Estimates from a network trained on simulations for possibly hypothetical materials (not first-principles results).

We ran ML-r2SCAN on Sr2Rh4SbNi3 (P-4m2, tetragonal) and found that its D(EF) is 0.678 per eV per atom.
When Mg7Sc5NiGe3Ir6 (Cmcm, orthorhombic) is calculated with ML-r2SCAN, the D(EF) is 0.374 per eV per atom.
When NiZnGe (F-43m, cubic) is calculated with ML-r2SCAN, the D(EF) is 0.429 per eV per atom.
When CoGe4 (I4/mmm, tetragonal) is calculated with ML-r2SCAN, the D(EF) is 0.331 per eV per atom.
When Zn2Ni6Cu (P42/mnm) is calculated with ML-r2SCAN, the D(EF) is 0.77 per eV per atom.
We ran ML-r2SCAN on RhP (Pnma, orthorhombic) and found that its D(EF) is 0.384 per eV per atom.
When HfY2Zn9 (R-3m, rhombohedral) is calculated with ML-r2SCAN, the D(EF) is 0.507 per eV per atom.
When Pd9Mg2Sb (P4/mmm, tetragonal) is calculated with ML-r2SCAN, the D(EF) is 0.78 per eV per atom.
When Zr2Cu2Au (C2/m, monoclinic) is calculated with ML-r2SCAN, the D(EF) is 0.693 per eV per atom.
When HfZrNb14 (P-1) is calculated with ML-r2SCAN, the D(EF) is 1.43 per eV per atom.
When Zn4Co2Ga4Sn (P2/m, monoclinic) is calculated with ML-r2SCAN, the D(EF) is 0.286 per eV per atom.
We ran ML-r2SCAN on Sr2TePd4Si3 (P-4m2, tetragonal) and found that its D(EF) is 0.460 per eV per atom.
We ran ML-r2SCAN on Sr2Ir3Ga6 (P-62m, hexagonal) and found that its D(EF) is 0.396 per eV per atom.
When Fe2PtSi (F-43m) is calculated with ML-r2SCAN, the D(EF) is 0.449 per eV per atom.
We ran ML-r2SCAN on O4Cu2Ag3 (P41212, tetragonal) and found that its D(EF) is 0.286 per eV per atom.
When Ir5Pt (P4/mmm, tetragonal) is calculated with ML-r2SCAN, the D(EF) is 1.05 per eV per atom.